Output of a DFT surrogate for known or invented materials (not first-principles results).

Po5Te3Se5S2 in I4/mmm by ML-r2SCAN -> shear modulus 15.1 GPa
MgCN2 (01-12)/InGaAs2 (001) [zincblende (100)] heterojunction by ML-r2SCAN+rVV10 with HSE06 band edges -> valence offset (film less substrate) -2.52 eV
lead in silver at 600 K by ML-r2SCAN -> free energy of segregation to grain boundaries -0.30 eV
Rh (111)/CdF2 (111) interface by ML-r2SCAN+rVV10 with HSE06 band edges (remark: this method failed a lab check) -> electron barrier 0.86 eV
Sb56Se25Ge19 glass by ML-r2SCAN+rVV10 (remark: a learned potential made the glass) -> formation energy 0.03 eV/atom
BaxPb1−xHfO3 (x = 0.5)/Sr0.5Pb0.5Hf0.75Ti0.25O3 heterostructure on a (001) PbHf0.25Sn0.75O3 substrate by an ML model of a dielectric-dependent hybrid with spin–orbit coupling (remark: this method failed a lab check) -> hole barrier from the first layer into the second -0.27 eV
BaxPb1−xHfO3 (x = 0.5)/BaxSr1−xHfO3 (x = 0.5) heterostructure on a (001) BaTiO3 substrate by an ML model of a dielectric-dependent hybrid with spin–orbit coupling (remark: this method failed a lab check) -> hole barrier from the first layer into the second 0.94 eV
glassy W68Ta19Cu13 by ML-r2SCAN (remark: a learned potential made the glass) -> density 16.65 g/cm³